A fitted model's guesses for real and hypothetical materials (not calculations).

ML-RPBE run on tetragonal Rh3Ta2N6(101) slab (I4/mmm) finished: ΔE_C (RPBE) = 2.6 eV
ML-DFT (r2SCAN) run on K2PdS (Cmcm) finished: average linear thermal expansivity at T = 300 K = 25 ×10⁻⁶ K⁻¹
ML-hybrid DFT (HSE06) run on orthorhombic SrY2S4 (Pnma) finished: electronic part of the relative permittivity (εel) = 5.2
ML-r²SCAN+rVV10 with HSE06 band edges run on monolayer α-In2Se3 (octahedral In down) on Al(100) (remark: this method failed a lab check) finished: Ec − EF at the interface = 0.0 eV
ML-r²SCAN+rVV10 run on orthorhombic Ca2Cd3O5 (Cmc21) finished: estimated bandgap = 1.3 eV
ML-r²SCAN with hybrid band edges run on film of Be0.8Si0.2O1.2 on InGaAs2 (remark: a learned potential made the glass; this method failed a lab check) finished: conduction band offset Ec(Be0.8Si0.2O1.2) − Ec(InGaAs2) = 4.2 eV
ML-DFT (r2SCAN) run on monoclinic Ca5LaO6(10-1) slab (C2/m) finished: WF = 2.9 eV
ML-DFT (r2SCAN) run on monoclinic Y16Se16F15 (Pm) finished: ΔEf = -3.2 eV/atom
ML-DFT (r2SCAN) run on α-Al, dilute Ge impurity finished: dissolution energy from the elemental solute = 0.7 eV
ML-DFT (r2SCAN) run on rhombohedral Zr30PdSn18Si5 (R-3m) finished: bulk modulus K = 117 GPa
ML-r²SCAN+rVV10 run on amorphous C70La18Zr9Si3 oxide (remark: a learned potential made the glass) finished: ΔE_form = -2.7 eV/atom
ML-r²SCAN+rVV10 run on I41/a SrZnF4(001) on Fm-3m TbN(100) (remark: this method failed a lab check) finished: separation work = 1.1 J/m2
ML-r²SCAN+rVV10 run on Fm-3m PbTe(100) on P63/mmc YCuO2(10-10) (remark: this method failed a lab check) finished: separation work = 0.5 J/m2
ML-r²SCAN+rVV10 run on triclinic Ge9Te16AuSe6 (P1) finished: estimated bandgap = 0.1 eV
ML-HSE06 + spin-orbit coupling run on junction between AlGaSb (Al fraction 0.9375) and GaAsSb (Sb fraction 0.3125), (001) orientation, at the in-plane lattice constant of GaSb (remark: this method failed a lab check) finished: conduction band offset Ec(GaAs0.6875Sb0.3125) − Ec(Al0.9375Ga0.0625Sb) = -1.1 eV
ML-HSE06+D3 run on monoclinic Pb15FeO16 (Cm) finished: estimated bandgap = 1.9 eV
ML-r²SCAN+rVV10 run on amorphous Si42Ti30B18P10 oxide (remark: a learned potential made the glass) finished: E = 58 GPa
ML-hybrid DFT (HSE06) run on X1-Ho2SiO5(001) slab, from the bulk band edges (remark: 4f levels left out) finished: valence band maximum below the vacuum level = 7.3 eV
ML-DFT (r2SCAN) run on rhombohedral Ca2FeAl3(10-11) slab (R-3m) finished: WF = 2.7 eV
ML-DFT (r2SCAN) run on La3Mn2Ga3 (Cmcm), (010) surface finished: WF = 2.7 eV
ML-hybrid DFT (HSE06) run on trigonal Cr2Te3S (P3m1) finished: estimated bandgap = 0.0 eV
ML-DFT (r2SCAN) run on a-SiO2/a-HfO2 interface with Ra–Sc oxide interlayer (cation ratio 75:25) (remark: a learned potential made the glass; this method failed a lab check; the HfO2 is largely crystalline) finished: threshold voltage shift ΔVth = -0.92 V
ML-r²SCAN+rVV10 run on Cs2MgSiTe4 (C2/c), temperature: 300 finished: average LTC at 300 K excluding isotope scattering, from r2SCAN Boltzmann transport calculations = 0.28 W m⁻¹ K⁻¹
ML-DFT-PBEsol run on trigonal YbTc2O8(0001) slab (P-3m1) finished: surface energy σ = 0.2 J/m2